Learned estimates of DFT results for known or invented materials (not simulated directly)

With ML-r²SCAN+rVV10, we obtain for non-crystalline SnGeTiOx (Sn:Ge:Ti = 72:19:9) (remark: a learned potential made the glass) an average coordination number of the cations of 5.63.

Calculations on non-crystalline Pb0.44Zr0.36Ti0.2Ox with ML-r²SCAN+rVV10 (remark: a learned potential made the glass) yield an average coordination number of the cations of 5.41.

Calculations on non-crystalline barium oxide with ML-r²SCAN+rVV10 (remark: a learned potential made the glass) yield an average coordination number of the cations of 5.30.

With ML-r²SCAN+rVV10, we obtain for non-crystalline aluminum boron silicon oxynitride (Al0.62B0.24Si0.14O0.598N0.648) (remark: a learned potential made the glass) an average coordination number of the cations of 3.94.

Calculations on amorphous Te60Hf40 oxide with ML-r²SCAN+rVV10 (remark: a learned potential made the glass) yield an average coordination number of the cations of 4.87.

Calculations on non-crystalline Ta0.71Zr0.12Ti0.1Hf0.07Ox with ML-r²SCAN+rVV10 (remark: a learned potential made the glass) yield an average coordination number of the cations of 5.80.

With ML-r²SCAN+rVV10, we obtain for non-crystalline Si0.69P0.27Mg0.04Ox (remark: a learned potential made the glass) an average coordination number of the cations of 4.04.

With ML-r²SCAN+rVV10, we obtain for non-crystalline Hf0.34Si0.29La0.25Al0.12Ox (remark: a learned potential made the glass) an average coordination number of the cations of 5.60.

Calculations on non-crystalline B0.56Mg0.36Ta0.08Ox with ML-r²SCAN+rVV10 (remark: a learned potential made the glass) yield an average coordination number of the cations of 4.07.

Calculations on amorphous Mo51Ta49 oxide with ML-r²SCAN+rVV10 (remark: a learned potential made the glass) yield an average coordination number of the cations of 5.33.

With ML-r²SCAN+rVV10, we obtain for non-crystalline Zn0.65In0.2Ga0.09Sn0.06Ox (remark: a learned potential made the glass) an average coordination number of the cations of 4.60.

Calculations on non-crystalline Hf0.59Mg0.22Zr0.19Ox with ML-r²SCAN+rVV10 (remark: a learned potential made the glass) yield an average coordination number of the cations of 6.10.

Calculations on non-crystalline Al0.47B0.45Zr0.08Ox with ML-r²SCAN+rVV10 (remark: a learned potential made the glass) yield an average coordination number of the cations of 4.08.

With ML-r²SCAN+rVV10, we obtain for amorphous Ga66Ge26Ag8 oxide (remark: a learned potential made the glass) an average coordination number of the cations of 4.63.

With ML-r²SCAN+rVV10, we obtain for non-crystalline In0.67Si0.17Ga0.16Ox (remark: a learned potential made the glass) an average coordination number of the cations of 5.18.

With ML-r²SCAN+rVV10, we obtain for amorphous Sc84Si16 oxide (remark: a learned potential made the glass) an average coordination number of the cations of 5.61.